Surrogate-model predictions

We ran surrogate r²SCAN+rVV10 on the PbTiO$_{3}$ (110) [Pm$\bar{3}$m]/ZnSiAs$_{2}$ (110) [I$\bar{4}$2d] interface and found that its work of separation W$_{sep}$ is 1.57 J m-2. We ran surrogate r²SCAN+rVV10 on the YGe (111) [Cmcm]/La$_{2}$O$_{3}$ (0001) [P$\bar{3}$m1] interface (remark: this method failed a lab check: work of separation) and found that its work of separation W$_{sep}$ is 1.34 J m-2. When the Ba$_{2}$OTe (001) [P4/nmm]/TmN (100) [Fm$\bar{3}$m] interface is calculated with surrogate r²SCAN+rVV10, the work of separation W$_{sep}$ is 0.42 J m-2. When the Pd (111) [Fm$\bar{3}$m]/Mo$_{2}$C (101) [Pbcn] interface is calculated with surrogate r²SCAN+rVV10, the work of separation W$_{sep}$ is 4.13 J m-2. We ran surrogate r²SCAN+rVV10 on the LaMg (100) [Pm$\bar{3}$m]/TbMg (111) [Pm$\bar{3}$m] interface and found that its work of separation W$_{sep}$ is 1.6 J m-2. When the AgScSe$_{2}$ (10$\bar{1}$2) [P$\bar{3}$m1]/Sr$_{3}$Ti$_{2}$O$_{7}$ (001) [I4/mmm] interface is calculated with surrogate r²SCAN+rVV10, the work of separation W$_{sep}$ is 1.04 J m-2. When the ScPt$_{3}$ (111) [Pm$\bar{3}$m]/YPt$_{2}$ (111) [Fd$\bar{3}$m] interface is calculated with surrogate r²SCAN+rVV10, the work of separation W$_{sep}$ is 3.87 J m-2. We ran surrogate r²SCAN+rVV10 on P4/mmm CuAu(001) on Pm-3m ZrRh3(100) and found that its work of separation W$_{sep}$ is 3.95 J m-2. We ran surrogate r²SCAN+rVV10 on the Cu$_{3}$Sn (100) [Pmmn]/LuPO$_{4}$ (100) [I4$_{1}$/amd] interface (remark: this method failed a lab check: work of separation) and found that its work of separation W$_{sep}$ is 0.44 J m-2. When the LaRh$_{2}$ (111) [Fd$\bar{3}$m]/GaN (10$\bar{1}$0) [P6$_{3}$mc] interface is calculated with surrogate r²SCAN+rVV10 (remark: this method failed a lab check: work of separation), the work of separation W$_{sep}$ is 2.25 J m-2. We ran surrogate r²SCAN+rVV10 on the IrO$_{2}$ (101) [P4$_{2}$/mnm]/AlTi$_{4}$N$_{3}$ (0001) [P6$_{3}$/mmc] interface and found that its work of separation W$_{sep}$ is 6.32 J m-2. We ran surrogate r²SCAN+rVV10 on the HfSi (210) [Pnma]/InGaN$_{2}$ (010) [Pmc2$_{1}$] [wurtzite (10-10)] interface (remark: this method failed a lab check: work of separation) and found that its work of separation W$_{sep}$ is 2.42 J m-2. When the PaAs$_{2}$ (001) [P4/nmm]/SrBi$_{2}$Ta$_{2}$O$_{9}$ (100) [Cmc2$_{1}$] interface is calculated with surrogate r²SCAN+rVV10 (remark: this method failed a lab check: work of separation), the work of separation W$_{sep}$ is 2.3 J m-2. When the Zr$_{3}$Si (100) [P4$_{2}$/n]/Ba$_{3}$GeO (010) [Pnma] interface is calculated with surrogate r²SCAN+rVV10 (remark: this method failed a lab check: work of separation), the work of separation W$_{sep}$ is 1.44 J m-2. We ran surrogate r²SCAN+rVV10 on the Pt$_{3}$Si (10$\bar{1}$) [C2/m]/KMgF$_{3}$ (110) [Pm$\bar{3}$m] interface (remark: this method failed a lab check: work of separation) and found that its work of separation W$_{sep}$ is 0.73 J m-2. When the FeB (210) [Pnma]/ZrS (001) [P4/nmm] interface is calculated with surrogate r²SCAN+rVV10, the work of separation W$_{sep}$ is 1.58 J m-2. We ran surrogate r²SCAN+rVV10 on the GaP (111)B [F$\bar{4}$3m]/MgAl$_{2}$Se$_{4}$ (0001) [R$\bar{3}$m] interface and found that its work of separation W$_{sep}$ is 0.31 J m-2. When the VNi$_{3}$ (001) [I4/mmm]/FePt (001) [P4/mmm] interface is calculated with surrogate r²SCAN+rVV10, the work of separation W$_{sep}$ is 5.56 J m-2. When the AlB$_{2}$ (10$\bar{1}$2) [P6/mmm]/Rb$_{2}$ZnCl$_{4}$ (010) [Pnma] interface is calculated with surrogate r²SCAN+rVV10 (remark: this method failed a lab check: work of separation), the work of separation W$_{sep}$ is 0.33 J m-2. When the SnO$_{2}$ (100) [P4$_{2}$/mnm]/Te$_{3}$SeO$_{8}$ (001) [P$\bar{1}$] interface is calculated with surrogate r²SCAN+rVV10, the work of separation W$_{sep}$ is 0.43 J m-2. We ran surrogate r²SCAN+rVV10 on Pnma PtGe(001) on Fm-3m Cu(110) and found that its work of separation W$_{sep}$ is 2.72 J m-2. We ran surrogate r²SCAN+rVV10 on the CsBr (110) [Pm$\bar{3}$m]/BN (110) [F$\bar{4}$3m] interface and found that its work of separation W$_{sep}$ is 0.28 J m-2. We ran surrogate r²SCAN+rVV10 on R-3 SbI3(0001) on R-3m RbNdS2(0001) and found that its work of separation W$_{sep}$ is 0.28 J m-2. We ran surrogate r²SCAN+rVV10 on the MoS$_{2}$ (0001) [P6$_{3}$/mmc]/PdF$_{4}$ (010) [Fdd2] interface and found that its work of separation W$_{sep}$ is 0.51 J m-2. When the Zn (0001) [P6$_{3}$/mmc]/LiGa (110) [Fd$\bar{3}$m] interface is calculated with surrogate r²SCAN+rVV10, the work of separation W$_{sep}$ is 1.36 J m-2. When the Cr$_{3}$C$_{2}$ (001) [Pnma]/Rh$_{2}$O$_{3}$ (100) [Pbcn] interface is calculated with surrogate r²SCAN+rVV10 (remark: this method failed a lab check: work of separation), the work of separation W$_{sep}$ is 3.95 J m-2. We ran surrogate r²SCAN+rVV10 on the Au (111) [Fm$\bar{3}$m]/Nd$_{2}$O$_{2}$S (0001) [P$\bar{3}$m1] interface (remark: this method failed a lab check: work of separation) and found that its work of separation W$_{sep}$ is 0.9 J m-2. We ran surrogate r²SCAN+rVV10 on the Pt$_{2}$Si (112) [I4/mmm]/WC (10$\bar{1}$0) [P$\bar{6}$m2] interface and found that its work of separation W$_{sep}$ is 3.18 J m-2. When Pm-3m MgPd(100) on P42/mnm CrO2(100) is calculated with surrogate r²SCAN+rVV10, the work of separation W$_{sep}$ is 2.93 J m-2. We ran surrogate r²SCAN+rVV10 on the SrO (100) [Fm$\bar{3}$m]/TlBr (110) [Pm$\bar{3}$m] interface and found that its work of separation W$_{sep}$ is 0.49 J m-2. When I4/mcm SrS2(112) on P21/c As2S3(010) is calculated with surrogate r²SCAN+rVV10, the work of separation W$_{sep}$ is 0.51 J m-2. When the NaF (100) [Fm$\bar{3}$m]/KH (110) [Fm$\bar{3}$m] interface is calculated with surrogate r²SCAN+rVV10, the work of separation W$_{sep}$ is 0.32 J m-2.